Machine-learning estimates, not calculations

ML-predicted HSE06 run on wurtzite AlN [P63mc], As at a N site paired with the Al vacancy (remark: shallow levels aren't counted) finished: ε(+3/+2) referenced to the valence band edge = 1.22 eV
surrogate HSE06 run on monoclinic HfO2, substitutional Si on the O sublattice beside Al at a Hf site (remark: shallow levels aren't counted) finished: -2/-3 level relative to the VBM = 3.92 eV
surrogate HSE06 run on silicon, extra Cr atom between lattice sites with a single Te atom replacing Si as its nearest neighbour (remark: shallow levels aren't counted) finished: +1/0 charge-state transition energy above the VBM = 1.1 eV
ML-estimated HSE06 run on bulk 2H-MoS2, interstitial H next to interstitial O (remark: shallow levels aren't counted) finished: +1/0 ionization level above the VBM = 1.01 eV
ML-estimated HSE06 run on InGaZnO4 [P2/m], complex of a W_In substitution and an Y atom occupying a Zn site, an ordered alloy (remark: shallow levels aren't counted) finished: energy of the +3/+2 transition above the valence band top = 2.32 eV
ML-estimated HSE06 run on BN [F-43m], nearest-neighbour configuration of C on the B sublattice and the Si_B substitutional defect (remark: shallow levels aren't counted) finished: +2/0 level, VBM-referenced = 4.04 eV
ML-HSE06 run on wurtzite GaN, substitutional Y on the Ga site as a nearest neighbour of a single Cd atom replacing Ga (remark: shallow levels aren't counted) finished: ε(0/-1) referenced to the valence band edge = 0.5 eV
ML-predicted HSE06 run on theta-Al2O3 [C2/m], F_O-Sb_Al pair (remark: shallow levels aren't counted) finished: position of the +3/+1 level above the VBM = 2.74 eV
ML-estimated HSE06 run on wurtzite BeO, Ga_Be-K_Be complex (remark: shallow levels aren't counted) finished: location of ε(+2/+1) above the valence band edge = 0.86 eV
ML-HSE06 run on β-Ga2O3 [C2/m], C on O's site next to a vacancy of Ga (remark: shallow levels aren't counted) finished: thermodynamic +3/+1 level above the valence band = 2.51 eV